According to ML-r2SCAN shifted to the HSE06 gap, the cesium hafnium cadmium fluoride Cs2HfCd2F10 (#128) has an Abbe number (νd) of 79. At the ML-r2SCAN+rVV10 shifted to the HSE06 gap level, C14H13PO4S (P21) shows an Abbe number (νd) of 23.5. At the ML-r2SCAN+rVV10 shifted to the HSE06 gap level, the potassium yttrium neptunium selenide K3Y3NpSe8 (#1) shows an Abbe number (νd) of 11.1. At the ML-r2SCAN+rVV10 shifted to the HSE06 gap level, C14H13NO4 (F-43m) shows an Abbe number (νd) of 19.7. At the ML-r2SCAN shifted to the HSE06 gap level, AlGaMg2O7Sr2 (#115) shows an Abbe number (νd) of 48.3. At the ML-r2SCAN+rVV10 shifted to the HSE06 gap level, CeNO2 (#63) shows an Abbe number (νd) of 14.2. According to ML-r2SCAN+U+rVV10 shifted to the HSE06 gap, CdCl6RbSb (#149) has an Abbe number (νd) of 18.7. At the ML-r2SCAN shifted to the HSE06 gap level, elpasolite Cs2F6InNa shows an Abbe number (νd) of 90. At the ML-r2SCAN shifted to the HSE06 gap level, Cs2FO3P (#62) shows an Abbe number (νd) of 73. At the ML-r2SCAN shifted to the HSE06 gap level, the potassium lithium fluoride KLiF2 (#166) shows an Abbe number (νd) of 114. According to ML-r2SCAN+U shifted to the HSE06 gap, Li4BeCuO4 (I4/m) has an Abbe number (νd) of 22.0. At the ML-r2SCAN shifted to the HSE06 gap level, KSiTe2 (#42) shows an Abbe number (νd) of 7.1. At the ML-r2SCAN+rVV10 shifted to the HSE06 gap level, the rubidium lanthanum actinium sulfide Rb3La2AcS6 (#12) shows an Abbe number (νd) of 15.6. According to ML-r2SCAN shifted to the HSE06 gap, the sodium copper oxide Na2CuO2 (#14) has an Abbe number (νd) of 12.6. At the ML-r2SCAN+rVV10 shifted to the HSE06 gap level, RbINpCl6 (P-31c) shows an Abbe number (νd) of 10.0. At the ML-r2SCAN shifted to the HSE06 gap level, PuRbS7Sb2 (#13) shows an Abbe number (νd) of 11.3.